These calculated values have been blurred a little, so none is exact

wurtzite GaN, Cd$_{Ga}$-Mg$_{Ga}$ by approximate HSE → binding energy E$_{b}$ (positive if bound) for (Cd$_{Ga}$–Mg$_{Ga}$)′ formed from Cd$_{Ga}^{×}$ + Mg$_{Ga}$′ 0.41 eV
fluorite-type CaF$_{2}$ in Fm$\bar{3}$m, no. 225, interstitial nickel diffusion, q=+2, unpaired electrons: 2 by approximate r²SCAN → migration barrier in all three dimensions 1.87 eV